Approximate values from a learned model.

Calculations on amorphous Zr0.9Ca0.1O1.9 on GaN with ML-r2SCAN with hybrid band edges (remark: a learned potential made the glass; this method failed a lab check) yield a ΔE_c (Zr0.9Ca0.1O1.9 minus GaN) of 1.44 eV. Calculations on In2AsP with an a-Si0.9Zn0.1O1.9 overlayer with ML-r2SCAN with hybrid band edges (remark: a learned potential made the glass; this method failed a lab check) yield a ΔE_c (Si0.9Zn0.1O1.9 minus In2AsP) of 4.25 eV. With ML-r2SCAN with hybrid band edges, we obtain for InAlAs2 with an a-Si0.9Ca0.1O1.9 overlayer (remark: a learned potential made the glass; this method failed a lab check) a ΔE_c (Si0.9Ca0.1O1.9 minus InAlAs2) of 3.13 eV. With ML-r2SCAN with hybrid band edges, we obtain for 4H-SiC with an a-Sr0.5Al0.5O1.5N0.17 overlayer (remark: a learned potential made the glass; this method failed a lab check) a ΔE_c (Sr0.5Al0.5O1.5N0.17 minus 4H-SiC) of 0.52 eV. Calculations on GaN with an a-Dy0.9Hf0.1O1.13N0.28 overlayer with ML-r2SCAN with hybrid band edges (remark: a learned potential made the glass; this method failed a lab check; 4f levels left out) yield a ΔE_c (Dy0.9Hf0.1O1.13N0.28 minus GaN) of 1.12 eV. With ML-r2SCAN with hybrid band edges, we obtain for amorphous In0.8Ti0.2O1.6 on InGaAs2 (remark: a learned potential made the glass; this method failed a lab check) a ΔE_c (In0.8Ti0.2O1.6 minus InGaAs2) of 0.14 eV. With ML-r2SCAN with hybrid band edges, we obtain for GaN with an a-Hf0.9Nd0.1O1.95 overlayer (remark: a learned potential made the glass; this method failed a lab check; 4f levels left out) a ΔE_c (Hf0.9Nd0.1O1.95 minus GaN) of 1.86 eV. With ML-r2SCAN with hybrid band edges, we obtain for 4H-SiC with an a-Ge0.5Nb0.5O1.93P0.21 overlayer (remark: a learned potential made the glass; this method failed a lab check) a ΔE_c (Ge0.5Nb0.5O1.93P0.21 minus 4H-SiC) of 0.42 eV. Calculations on Si with an a-B0.8La0.2O1.5 overlayer with ML-r2SCAN with hybrid band edges, after melting in r2SCAN (remark: this method failed a lab check) yield a ΔE_c (B0.8La0.2O1.5 minus Si) of 2.94 eV. With ML-r2SCAN with hybrid band edges, we obtain for amorphous Hf0.9Sr0.1O1.16N0.5 on GaN (remark: a learned potential made the glass; this method failed a lab check) a ΔE_c (Hf0.9Sr0.1O1.16N0.5 minus GaN) of 1.31 eV. With ML-r2SCAN with hybrid band edges, we obtain for amorphous Ti0.9Al0.1O1.95 on 3C-SiC (remark: a learned potential made the glass; this method failed a lab check) a ΔE_c (Ti0.9Al0.1O1.95 minus 3C-SiC) of 0.78 eV. Calculations on 4H-SiC with an a-Nb0.7Pr0.3O2.2 overlayer with ML-r2SCAN with hybrid band edges (remark: a learned potential made the glass; this method failed a lab check; 4f levels left out) yield a ΔE_c (Nb0.7Pr0.3O2.2 minus 4H-SiC) of -0.17 eV.